Approximate values from a learned model for known or invented materials (not simulated directly)

- Th2HfC2Se2 [I4/mmm]: ML-r²SCAN estimated energy band gap 0.00 eV
- Cs3RaHfMgPaS8 [P-1]: ML-r²SCAN+rVV10 formation energy from the elements -1.85 eV atom⁻¹
- bilayer ZnPb2O2Br2: ML-r²SCAN+rVV10 (remark: this method failed a lab check) work of separation 0.312 J/m2
- Al6Zn17TeSe25 [R3], Sr-for-Zn substitution: ML-r²SCAN with HSE06 band edges (remark: further charges may be stable) (0/+) charge transition level above the VBM 0.26 eV
- Ag2BeSnSe4 [I-4], F on Se's site, in the growth that favours it most: ML-r²SCAN+rVV10 with HSE06 band edges (remark: further charges may be stable) defect formation energy E^f for a mid-gap Fermi level 1.97 eV
- I-42d CuGaTe2(110) on Fm-3m Li3Sb(110): ML-r²SCAN+rVV10 (remark: this method failed a lab check) work of separation 1.05 J/m2
- Ra2LuMoO6 [Immm]: ML-r²SCAN+U estimated energy band gap 0.86 eV
- CdMg2O3 [P4/nbm]: ML-DD-r²SCANH with spin-orbit coupling estimated energy band gap 3.60 eV
- Ba8Zr3VCu8S20 [Cmmm]: ML-HSE06 estimated energy band gap 1.22 eV
- amorphous 33.1In2O3-52.9WO3-14Ga2O3 (mol%): ML-r²SCAN with HSE06's shift (remark: a learned potential made the glass; this method failed a lab check) estimated Tauc bandgap E_g 3.89 eV
- Nb2O5 (100) (B-type pentoxide type) covered by TiN (001): ML-r²SCAN+rVV10 with HSE06 band edges Schottky barrier to the conduction band 0.38 eV
- InSiBiPd7Au5 [P-3], In and Au on each other's sites, charge: 0: ML-r²SCAN close anti-site pair energy 0.23 eV
- CoAg on amorphous Al2O3: ML-r²SCAN (remark: a learned potential made the glass) unrelaxed W_sep 0.52 J/m2
- La3CrBr8 [C222]: ML-r²SCAN+U+rVV10 estimated energy band gap 0.35 eV
- P-3m1 PtSe2(0001) on R-3m RbNdS2(10-14), fit 2: ML-r²SCAN+rVV10 (remark: this method failed a lab check) work of separation 0.35 J/m2
- WSi2 (110)–single-layer MoS2 interface: ML-r²SCAN+rVV10 with HSE06 band edges (remark: this method failed a lab check) Schottky barrier to the conduction band 0.50 eV
- lead sulfide [Pnma], P-for-S substitution: an ML model of the study of a defect (r²SCAN+rVV10, against HSE06's band edges) (remark: further charges may be stable) defect formation energy for a midgap Fermi level, minimized over the allowed atomic chemical potentials 0.55 eV
- BaYB2F11 [C2/m], native B interstitial: ML-HSE06 (remark: further charges may be stable) (0/+) charge transition level above the VBM 7.13 eV
- amorphous Si62Mg24Ta14 oxide: ML-HSE06 (remark: a learned potential made the glass) estimated gap with tail states 5.17 eV
- magnesium [C2/m], chromium dissolved at low concentration: ML-r²SCAN+rVV10 heat of solution ΔH_sol from the pure element 0.75 eV
- La2WO6 [P-3m1]: ML-r²SCAN formation energy from the elements -3.25 eV atom⁻¹
- K2Ta3MoS4 [I4/mmm]: ML-LDA formation energy from the elements -1.01 eV atom⁻¹
- amorphous 75SiO2-25SrO (mol%): ML-r²SCAN+rVV10 (remark: a learned potential made the glass) E_form -3.09 eV atom⁻¹
- GaAs0.1875P0.5Sb0.3125/In0.125Ga0.875As0.75P0.25 on AlP(001): ML-HSE06 + SOC (remark: this method failed a lab check) conduction band offset of In0.125Ga0.875As0.75P0.25 with respect to GaAs0.1875P0.5Sb0.3125 0.00 eV